Estimated by a model fitted to DFT

With ML-r2SCAN, we obtain for diffusion of the Be$_\text{Cd}$-V$_\text{Cd}$ complex in cadmium telluride (2- charge state) a migration barrier of 1.56 eV.
Calculations on interstitial Se diffusion in rhombohedral lanthanum aluminate (2+ charge state) with surrogate HSE06 yield a migration barrier of 1.74 eV.
Calculations on interstitial Bi diffusion in ordered zinc-blende Si$_{0.5}$Ge$_{0.5}$ (1+ charge state) with surrogate r2SCAN yield a migration barrier of 1.35 eV.
Calculations on Nb migration by the interstitial mechanism in GaAs (F-43m) (zinc-blende, charge +1) with ML-HSE06 yield a migration barrier of 1.47 eV.
With ML-predicted r2SCAN, we obtain for interstitial Co diffusion in monoclinic hafnium oxide (3+ charge state) a migration barrier of 3.69 eV.
With surrogate r2SCAN, we obtain for diffusion of the Ga$_\text{In}$-V$_\text{In}$ complex in bixbyite indium oxide (3- charge state) a migration barrier of 2.2 eV.
With surrogate r2SCAN, we obtain for diffusion of the Fe$_\text{Sc}$-V$_\text{Sc}$ complex in bixbyite scandium oxide (2- charge state) a migration barrier of 2.51 eV.
With ML-predicted HSE06, we obtain for interstitial C diffusion in rutile germanium dioxide (neutral charge state) a migration barrier of 1.73 eV.
With ML-predicted HSE06, we obtain for As migration by the interstitial mechanism in C (Fd-3m) (diamond-cubic, charge -1) a migration barrier of 4.72 eV.
Calculations on Ga migration by the vacancy mechanism in Au (Fm-3m) (fcc, on Au's site, paired with a vacancy of Au) with ML-r2SCAN yield a migration barrier of 0.47 eV.
Calculations on interstitial S diffusion in tetragonal zirconia (2+ charge state) with ML-predicted r2SCAN yield a migration barrier of 1.27 eV.
With ML-estimated HSE06, we obtain for diffusion of the B$_\text{Al}$-V$_\text{Al}$ complex in aluminum arsenide (3- charge state) a migration barrier of 2.1 eV.
With ML-HSE06, we obtain for interstitial Fe diffusion in zircon-type hafnium silicate (1+ charge state) a migration barrier of 0.54 eV.
With estimated r2SCAN, we obtain for interstitial Ta diffusion in orthorhombic yttrium fluoride (2+ charge state) a migration barrier of 1.93 eV.
Calculations on interstitial O diffusion in bulk 2H-molybdenum disulfide (neutral charge state) with surrogate HSE06 yield a migration barrier of 1.51 eV.
Calculations on interstitial Ru diffusion in zinc-blende ZnS (neutral charge state) with ML-predicted r2SCAN yield a migration barrier of 0.97 eV.